Machine-learning estimates, not calculations

One Br atom in place of a host O atom directly beside Li on the Be sublattice in wurtzite BeO [P63mc] was studied in ML-predicted HSE06 (remark: shallow levels aren't counted), where its +1/0 charge-state transition energy above the VBM equals 1.38 eV.
Within ML-predicted HSE06, the first-neighbour pair formed by a single Fe interstitial and the Ca_Zr substitutional defect in monoclinic ZrO2 (remark: shallow levels aren't counted) is found to have a ε(+3/+1) − E_V of 0.57 eV.
Within estimated HSE06, a nearest-neighbor pair of Fe on the Hf site and As on the Hf site in baddeleyite-type HfO2 (remark: shallow levels aren't counted) is found to have a 0/-1 thermodynamic level (from VBM) of 3.03 eV.
A complex of beryllium replacing a germanium atom and a Zr_Ge substitution in quartz-type GeO2 was studied in estimated HSE06 (remark: shallow levels aren't counted), where its -1/-2 ionization level above the VBM equals 3.06 eV.
Within surrogate HSE06, Ba on Si's site next to interstitial O in low quartz (SiO2) (remark: shallow levels aren't counted) is found to have a E(+2/+1) − E_VBM of 0.99 eV.
Within ML-HSE06, the nearest-neighbour configuration of a single Ti atom replacing Ce and substitutional C on the Ce site in ceria (CeO2) (remark: shallow levels aren't counted) is found to have a -2/-3 charge-state transition energy above the VBM of 3.31 eV.
The Ga-on-Zr substitution with La on the Hf sublattice as its nearest neighbour in Hf0.5Zr0.5O2 in hafnia's polar orthorhombic form, with Hf and Zr in alternate (001) planes was studied in ML-estimated HSE06 (remark: shallow levels aren't counted), where its transition level above valence band (-2/-4) equals 5.5 eV.
Within ML-estimated HSE06, the 1NN complex of substitutional Re on the Mo site with the B-on-Mo substitution in bulk 2H-MoS2 (remark: shallow levels aren't counted) is found to have a position of the -1/-2 level above the VBM of 0.97 eV.
Within ML-HSE06, a nearest-neighbor pair of a Ni_i interstitial and a Be atom occupying an Al site in alpha-Al2O3 (remark: shallow levels aren't counted) is found to have a E(+3/+2) − E_VBM of 0.33 eV.
A nearest-neighbor pair of a Cl interstitial and substitutional W on the Zn sublattice in zinc-blende ZnS was studied in ML-predicted HSE06 (remark: shallow levels aren't counted), where its ε(+2/+1) above the valence band maximum equals 0.16 eV.
Within surrogate HSE06, one Zn atom in place of a host Si atom next to Be occupying one Si site in 4H-SiC (remark: shallow levels aren't counted) is found to have a -2/-3 level relative to the VBM of 1.58 eV.
Within estimated HSE06, a nearest-neighbor pair of zirconium substituting for aluminum and boron replacing an aluminum atom in cubic AlAs (remark: shallow levels aren't counted) is found to have a thermodynamic charge transition level (+1/0) from the valence band of 1.72 eV.
Within ML-predicted HSE06, I at a site normally held by N in the first coordination shell of a single C atom replacing N in wurtzite GaN (remark: shallow levels aren't counted) is found to have a E(+2/+1) − E_VBM of 0.18 eV.
Al occupying one In site in the first coordination shell of Br at a site normally held by O in bixbyite In2O3 [Ia-3] was studied in surrogate HSE06 (remark: shallow levels aren't counted), where its ε(+4/+3) − E_V equals 0.04 eV.
The nearest-neighbour pair of one Mo atom in place of a host Ga atom and a single Se atom replacing O in monoclinic Ga2O3 was studied in ML-predicted HSE06 (remark: shallow levels aren't counted), where its transition level above valence band (+5/+3) equals 0.68 eV.
Within ML-predicted HSE06, the nearest-neighbour configuration of Sn at a site normally held by Si and F at a site normally held by Si in silicon (remark: shallow levels aren't counted) is found to have a transition level above valence band (+2/+1) of 0.26 eV.
Within ML-predicted HSE06, Pt on C's site next to interstitial H in C [Fd-3m] (remark: shallow levels aren't counted) is found to have a E(0/-1) − E_VBM of 2.92 eV.
A nearest-neighbor pair of interstitial F and a S_O substitution in wurtzite ZnO was studied in ML-estimated HSE06 (remark: shallow levels aren't counted), where its transition level above valence band (+1/-1) equals 1.18 eV.
The first-neighbour pair formed by Ag at a site normally held by Si and O substituting for N in β-Si3N4 was studied in ML-predicted HSE06 (remark: shallow levels aren't counted), where its (-1/-2) level measured from the valence band maximum equals 2.15 eV.
Within ML-predicted HSE06, a complex of one Na atom in place of a host Y atom and interstitial K at nearest-neighbour separation in bixbyite Y2O3 (remark: shallow levels aren't counted) is found to have a +1/-1 level, VBM-referenced of 0.74 eV.
Interstitial vanadium adjacent to tungsten substituting for titanium in rutile TiO2 was studied in surrogate HSE06 (remark: shallow levels aren't counted), where its trap level Et − Ev (+4/+3) equals 2.38 eV.
Within ML-estimated HSE06, the Cu interstitial next to a single Ca atom replacing Ge in diamond-cubic Ge [Fd-3m] (remark: shallow levels aren't counted) is found to have a +1/-1 ionization level above the VBM of 0.16 eV.
A nearest-neighbor pair of bromine substituting for tellurium and an arsenic atom occupying a tellurium site in zinc-blende CdTe [F-43m] was studied in ML-predicted HSE06 (remark: shallow levels aren't counted), where its +2/0 ionization level above the VBM equals 0.02 eV.
A nearest-neighbor pair of indium on the gallium site and silver on the zinc site in InGaZnO4 [P2/m] (an ordered alloy) was studied in ML-HSE06 (remark: shallow levels aren't counted), where its transition level above valence band (0/-1) equals 0.94 eV.